Task: estimate the ML-r²SCAN result for crystalline W3TaN4 on amorphous HfO2 (remark: a learned potential made the glass).
Answer: unrelaxed work of separation 1.36 J m⁻²

Q: What does ML-r2SCAN+rVV10 give for Li2NbPO6 (R3)?
A: The predicted E_g is 3.52 eV.

Task: estimate the ML-HSE06 result for a vacant niobium site in Ni2NbO5 (Cc) (remark: further charges may be stable).
Answer: (+/0) defect level above the top of the valence band 0.48 eV

Q: What does an ML model of a learned potential give for non-crystalline Si0.62Mg0.2Ti0.18O1.8?
A: The dens. is 2.55 g/cm³.

Task: estimate the ML-r²SCAN result for Gd2Co3Ni (R-3m).
Answer: formation energy -0.15 eV/atom

Task: estimate the ML-r2SCAN with HSE06's shift result for amorphous Sr9Sb9Si7Se75 (remark: a learned potential made the glass; this method failed a lab check).
Answer: predicted Tauc gap 1.56 eV

Q: What does ML-r²SCAN give for Ag3Sn in contact with AlGaN2 (10-10)?
A: The interface energy E_int is 1.66 J m⁻².

Task: estimate the ML-r2SCAN0 result for HfZnCdCuO5 (P21).
Answer: formation energy -2.08 eV/atom

Q: What does ML-r2SCAN+U give for the (0001) surface of FeCr(PO4)2 (R3)?
A: The ionization energy is 7.30 eV.

Task: estimate the ML-r2SCAN+rVV10 with HSE06 band edges result for diamond-type C (001) covered by Pd (111).
Answer: n-type Schottky barrier height 4.44 eV

Q: What does ML-r2SCAN+rVV10 give for K2SrCuBr5 (Cmc21)?
A: The electron band mass is 0.40 m_e.

Q: What does ML-RPBE give for a (210) slab of CoMg9Zn2 (I41/amd)?
A: The H adsorption energy (RPBE) is -0.33 eV.

Q: What does ML-r2SCAN with hybrid band edges give for a GaN channel with an a-B0.6Lu0.4O1.5 dielectric (remark: a learned potential made the glass; this method failed a lab check)?
A: The conduction band offset (B0.6Lu0.4O1.5 minus GaN) is 3.13 eV.

Q: What does ML-r²SCAN give for a (011) slab of CaAg2Au (Pnma)?
A: The E_vac − E_F is 3.18 eV.

Task: estimate the ML-r2SCAN+rVV10 result for C6H14Cl3N2KO8 (P-1).
Answer: G 7.4 GPa

Q: What does ML-r²SCAN give for a dilute Mn impurity in bcc tantalum metal?
A: The solution energy relative to the elemental solute is 0.27 eV.

Task: estimate the ML-r2SCAN+U result for Rb2PbU2O7 (I4/mmm).
Answer: electron band mass 11.7 m_e

Task: estimate the ML-r²SCAN result for La4PbS3 (I4/mmm).
Answer: G 39.0 GPa

Task: estimate the ML-r²SCAN result for a (112) slab of Cu2Pt5 (C2/m).
Answer: surface energy σ 1.65 J m⁻²

Q: What does ML-r2SCAN+rVV10 give for non-crystalline Zr0.96Y0.04O1.98 (remark: a learned potential made the glass)?
A: The modulus of elasticity in tension is 140 GPa.

Q: What does ML-r²SCAN give for NbPt2Ga2 (I4/mmm)?
A: The compression modulus is 190 GPa.

Task: estimate the ML-r²SCAN result for NaSmUO5 (P21/c).
Answer: high-frequency dielectric constant 4.15

Q: What does ML-r2SCAN+rVV10 with HSE06 band edges give for Na3AgO2 (110) deposited on LaOS (201)?
A: The valence band lineup (Na3AgO2 measured from LaOS) is -0.09 eV.

Q: What does ML-r2SCAN+rVV10 give for AuSiNS (P312)?
A: The predicted E_g is 1.27 eV.